Estimates, from a fitted model

Table. ML-estimated bandgap [eV].
Cd0.99Bi0.01O = 2.47
BaP2H2Se5 = 2.61
SrB0.9Ni0.1O3 = 2.37
RbCdSiO3F = 5.06
Cs0.05Rb0.95O2 = 1.93
K0.95Rb0.05EuSiS4 = 1.73
Te0.27Se0.73O2 = 3.69
Li0.97Ag0.03Sc2CuSe4 (I-42d, No. 122) = 1.48
BiSbTe2.85S0.15 = 0.21
LiBiSe2 = 0.21
CuGa0.07In0.93Se2 = 1.05
EuNO3 = 2.50
Ca3.11Ho0.89Bi3 = 0.29
YbZn3P3 = 0.95
Y4Ru(SO)4 = 1.16
SrLiPSe4 = 2.59
Ca2Zn4Cd3As6 = 0.90
Ba0.91Sr0.09Si2O5 = 6.82
As7H7ClO4 = 3.07
La3Mn0.97AlNi0.03S7 = 2.27
BaSnS3 = 1.69
CsTa0.96Nb0.04Se2O7 = 4.36
Al2Zn4CdSe8 = 2.76
CsCaI3 (P63/mmc) = 5.13
Rb2MnSnS4 = 2.29
Ba4S3Se = 3.54
K0.1InAg0.9O2 = 2.80
Cs2Cd0.17Hg5.83S7 = 1.63
Ca0.3Ba0.7NbNO2 = 2.08
Fe2Sb3Er3O14 = 2.45
Zr0.95Ge0.05PbS3 = 1.51
Ag1.94Tl0.06SrGeS4 (I-42m, No. 121) = 1.82